Estimated by a model fitted to DFT

1. I4/mmm ZrH<sub>2</sub>(101)/P6/mmm VB<sub>2</sub>(10-11) junction: ML-r²SCAN+rVV10 ideal work of separation 3 J/m²
2. P2<sub>1</sub>/m ZrSe<sub>3</sub>(001)/Pm-3m SrTiO<sub>3</sub>(100) junction: ML-r²SCAN+rVV10 ideal work of separation 0.5 J/m²
3. I4/mmm ZrH<sub>2</sub>(101)/Fm-3m CoSi<sub>2</sub>(110) junction: ML-r²SCAN+rVV10 ideal work of separation 2.8 J/m²
4. I4/mcm Ta<sub>2</sub>B(101)/P-6m2 ZrTe(10-10) junction: ML-r²SCAN+rVV10 ideal work of separation 2 J/m²